Estimates, from a fitted model

For each compound: ML-estimated C_12 [GPa]; ML-estimated volume per atom [Å³]; ML-estimated characteristic Debye temperature [kelvin]; ML-estimated formation enthalpy [eV/atom]; ML-estimated shear modulus G [gigapascals]
Cd13Eu: 31.5 22.7 190 -0.13 23
Pt5Si3: 169 15.01 279 -0.64 68
Hf2I14S3: 5.9 39.6 106 -0.49 6.3
Sb4.35Te2.65Mo3: 64 23.1 271 -0.20 56
Au2CrBa: 41.6 24.0 144 -0.37 19
GdNi2.37Co0.63: 94 14.84 295 -0.30 48
PdAl3O4: 131 10.04 687 -2.83 110
cubic CaKF3: 22.1 16.84 419 -3.73 28
Zr2.03Ni2Sn0.97: 100 17.06 358 -0.64 66
Nb0.99Se0.01: 133 18.12 271 -0.05 35
Al2Ta (P6/mmm, no. 191): 94 15.95 423 -0.26 90
BaLa2HfS6: 48.4 25.0 257 -2.27 31
Cu0.8N0.2: 78 12.76 305 0.20 46
Ce0.85Sr0.15: 13.4 38.3 131 -0.02 11
Co3Al2Si3Se12 (Ia-3d, no. 230): 35.2 21.7 257 -0.64 27
In2Sn2O7 (Fd-3m): 128 11.94 475 -1.91 90